The following values are all machine-learning estimates of the named functional's results, rather than calculations or measurements. Some random noise has been added.

The ML-r2SCAN result for the segregation energy (final minus initial energy as the dopant leaves the semiconductor interior for the best interface site) of bismuth on the Si sublattice where Ti3Rh5 (relaxed from COD 1523696) meets Si(111) (remark: an idealized interface) is -1.3 eV.
ML-r2SCAN segregation energy for VIr3 on Ge(100) with the Sn_Ge substitutional defect at the interface (remark: an idealized interface): -0.4 eV.
ML-r2SCAN interfacial segregation energy for boron on the Si sublattice in the interfacial region of ZrGe/Si(111) (remark: an idealized interface): -1.3 eV.
At the ML-r2SCAN level, the dopant segregation energy (positive if the dopant prefers the semiconductor interior to every interface site) for a substitutional carbon atom at the boundary between Si(100) and a film of Sr (remark: an idealized interface) is 0.0 eV.
What does ML-r2SCAN give for the interfacial segregation energy (energy at the preferred interface site, taking the semiconductor interior as zero) of ErSi (CrB type) on Si(110) with nitrogen at an interstitial site at the interface (remark: an idealized interface)? -3.0 eV.
This section concerns interstitial vanadium at the Ge(100) face beneath a layer of VB (remark: an idealized interface), whose segregation energy (final minus initial energy as the dopant leaves the semiconductor interior for the best interface site) in ML-r2SCAN is -3.3 eV.
Applied to an interface between LaRh3 (relaxed from COD 1539391) and Si(111) containing a substitutional aluminum atom (remark: an idealized interface), ML-r2SCAN gives the interfacial dopant segregation energy as -1.7 eV.
In the ML-r2SCAN description of the Al_Si substitutional defect at the interface of Hf2Si (CuAl2 type) on SiGe(100) (remark: an idealized interface), the segregation energy (dopant energy at the best interface site minus that inside the semiconductor) is -1.0 eV.
The table lists the ML-r2SCAN dopant segregation energy for an interstitial carbon atom at the interface between CoSi and SiGe(100) (remark: an idealized interface) as -2.29 eV.
The short answer is that the ML-r2SCAN segregation energy (final minus initial energy as the dopant leaves the semiconductor interior for the best interface site) for the H_i defect at the Si(111) face beneath a layer of Cu (remark: an idealized interface) is -0.6 eV.
In the case of one hydrogen atom in an interstitial position located at the Si(100)/Nb3Pt boundary (remark: an idealized interface), the interface segregation energy from ML-r2SCAN is -1.9 eV.
Note on the Cd/Si(110) heterointerface hosting interstitial manganese (remark: an idealized interface): segregation energy per dopant atom with ML-r2SCAN is -0.6 eV.
ML-r2SCAN | one antimony atom in place of a host Ge atom in the interfacial region of TiNi2Ga/Ge(110) (remark: an idealized interface) | segregation energy (negative when the best interface site is more stable than a site inside the semiconductor) | about -1.4 eV
The ML-r2SCAN interface segregation energy for a single hydrogen interstitial at the buried interface of Mo (bcc)-covered Si(100) (remark: an idealized interface) is -0.5 eV.
